A fitted model's guesses for real and hypothetical materials.

| formula | symmetry | functional | electronic contribution to the dielectric constant |
|---|---|---|---|
| tetragonal SrZn2V2O8 | #110 | ML-DFT-HSE06 | 3.68 |
| GeSi2O2 | P1 | ML-DFT-HSE06 | 5.77 |
| monoclinic Ca3Zr10Ge5O33 | #8 | ML-DFT-r2SCAN | 4.10 |
| tetragonal K8SiPoBi2P | #127 | ML-r2SCAN and r2SCAN+rVV10 | 6.50 |